## Bi3S4 (C2/m)
ML-DFT (r2SCAN) results
shear modulus: 8.8 GPa

## Rh5MgSi (P4/mmm)
ML-DFT (r2SCAN) results
phonon-limited resistivity at 300 K: 25.0 μΩ cm

## Al2SeO6 (P321), (11-20) surface plane
ML-DFT (r2SCAN) results
surface energy: 1.53 J/m²

## Yb on ZnTe(110)
ML-DFT (r2SCAN) results
interface energy: -3.31 J/m²

## Na16Ge7O20(CO4) (P1), (100) surface plane
ML-DFT (r2SCAN) results
surface energy: 0.59 J/m²

## rock salt-type BaO (001)/Os (0001) interface
ML-r2SCAN+rVV10 results
remark: this method failed a lab check
work of separation: 0.98 J/m²

## V8Ga6Co5Sn2Rh2 (R-3m)
ML-DFT (r2SCAN) results
predicted band gap: 0.00 eV

## CaSO4 (100)/InSb (110) junction
ML-r2SCAN+rVV10 with HSE06 band edges results
valence offset (film less substrate): -4.36 eV

## BeAl2O4 (Pnma), interstitial Y
an ML model of the study of a defect (r2SCAN+rVV10, against HSE06's band edges) results
remark: further charges may be stable
defect's formation energy in mid-gap, under the growth that favours it: 6.52 eV

## a-Si0.52Y0.41Al0.07OxNy (N/(N+O) = 0.44)
ML-r2SCAN+rVV10 results
remark: a learned potential made the glass
Young's modulus: 130 GPa

## LaIrGdO (P4/nmm)
ML-DFT (r2SCAN) results
predicted band gap: 0.00 eV

## Be3Si14C14 (P1)
ML-hybrid DFT (HSE06) results
predicted band gap: 1.96 eV